Estimates for ideal, clean interfaces

Cd(0001) on LaGaO3(010) (orthorhombic perovskite structure) / surrogate r2SCAN+rVV10 (remark: this method failed a lab check: a work of adhesion's change between two substrates) / W_sep: 1.26 J/m^2
Ga2O3(01-12) [R-3c] covered by LaCuO3(11-20) [R-3c] / surrogate r2SCAN+rVV10 (remark: this method failed a lab check: work of separation) / W_sep: 1.2 J/m^2
TaSi2(10-11) [P6422] covered by MgAg(110) [Pm-3m] / surrogate r2SCAN+rVV10 / W_sep: 2.2 J/m^2
SrZrO3(100) [Pm-3m] covered by DyCl3(001) [Cmcm] / surrogate r2SCAN+rVV10 / W_sep: 0.45 J/m^2
BaTiF6(01-12) [R-3m] covered by B(01-12) [R-3m] / surrogate r2SCAN+rVV10 / W_sep: 1.42 J/m^2
ZrIr3(100) [Pm-3m] covered by NdZn(110) [Pm-3m] / surrogate r2SCAN+rVV10 / W_sep: 4.14 J/m^2
Pm-3m LaPb3(110) on P63/mmc Zr(10-10) / surrogate r2SCAN+rVV10 / W_sep: 2.32 J/m^2
ScCl3(0001) [R-3] covered by ScNiBi(110) [F-43m] / surrogate r2SCAN+rVV10 / W_sep: 0.31 J/m^2
RuAl(110) deposited on PbF2(111) / surrogate r2SCAN+rVV10 (remark: this method failed a lab check: a work of adhesion's change between two substrates) / W_sep: 0.98 J/m^2
NbIr(110) [P4/mmm] covered by Fe3Al(110) [Fm-3m] / surrogate r2SCAN+rVV10 / W_sep: 4.78 J/m^2
P21/c MoO2(100) on P63/mmc MoS2(0001) / surrogate r2SCAN+rVV10 (remark: this method failed a lab check: work of separation) / W_sep: 0.57 J/m^2
Mo(110) [Im-3m] covered by YSi2(001) [I41/amd] / surrogate r2SCAN+rVV10 / W_sep: 4.03 J/m^2
Ni(111) deposited on MgO(110) / surrogate r2SCAN+rVV10 (remark: this method failed a lab check: a work of adhesion's change between two substrates) / W_sep: 1.94 J/m^2
Pm-3m TiRu(111) on Pnma SrCaSn(001) / surrogate r2SCAN+rVV10 (remark: this method failed a lab check: work of separation) / W_sep: 2.24 J/m^2
Al3Sc(111) on TiO2(100) (rutile structure) / surrogate r2SCAN+rVV10 (remark: this method failed a lab check: a work of adhesion's change between two substrates) / W_sep: 1.19 J/m^2
Bi2Se3(0001) [R-3m] covered by In(101) [I4/mmm] / surrogate r2SCAN+rVV10 (remark: this method failed a lab check: work of separation) / W_sep: 0.45 J/m^2
WN(10-10) [P-6m2] covered by HfB2(11-20) [P6/mmm] / surrogate r2SCAN+rVV10 / W_sep: 2.54 J/m^2
Ba2ZrS4(001) [I4/mmm] covered by W(100) [Im-3m] / surrogate r2SCAN+rVV10 (remark: this method failed a lab check: work of separation) / W_sep: 1.74 J/m^2
BaF2(110) [Fm-3m] covered by YCu5(0001) [P6/mmm] / surrogate r2SCAN+rVV10 (remark: this method failed a lab check: work of separation) / W_sep: 1.06 J/m^2
Ir(111) [Fm-3m] covered by WSi2(101) [I4/mmm] / surrogate r2SCAN+rVV10 / W_sep: 4.67 J/m^2
HfGe2(010) [Cmcm] covered by BaNbO3(100) [Pm-3m] / surrogate r2SCAN+rVV10 / W_sep: 2.11 J/m^2
Cr3C(001) [Pnma] covered by FeSn(10-10) [P6/mmm] / surrogate r2SCAN+rVV10 / W_sep: 3.79 J/m^2
Rh(100) [Fm-3m] covered by Pt2Si(112) [I4/mmm] / surrogate r2SCAN+rVV10 / W_sep: 4.06 J/m^2
NbRuSb(100) [F-43m] covered by NaMgAs(001) [P4/nmm] / surrogate r2SCAN+rVV10 / W_sep: 1.11 J/m^2
Na(110) deposited on LiAlO2(100) / surrogate r2SCAN+rVV10 (remark: this method failed a lab check: a work of adhesion's change between two substrates) / W_sep: 0.31 J/m^2
P-3m1 Sc2C(10-10) on Cm AlGa3N4(010) [wurtzite (11-20)] / surrogate r2SCAN+rVV10 (remark: this method failed a lab check: work of separation) / W_sep: 2.63 J/m^2
R-3m NaInS2(10-11) on R-3m CdCl2(0001) / surrogate r2SCAN+rVV10 / W_sep: 0.21 J/m^2
ZrSi(010) [Cmcm] covered by Ti5Te4(110) [I4/m] / surrogate r2SCAN+rVV10 / W_sep: 1.08 J/m^2
Mn2Au(001) [I4/mmm] covered by MgB2(10-11) [P6/mmm] / surrogate r2SCAN+rVV10 / W_sep: 2.97 J/m^2
In(101) [I4/mmm] covered by IrGe4(10-11) [P3121] / surrogate r2SCAN+rVV10 / W_sep: 1.28 J/m^2
K(110) [Im-3m] covered by Nb2Se(001) [C2/m] / surrogate r2SCAN+rVV10 / W_sep: 0.62 J/m^2
AlSb(110) [F-43m] covered by Rh2S3(100) [Pbcn] / surrogate r2SCAN+rVV10 / W_sep: 1.12 J/m^2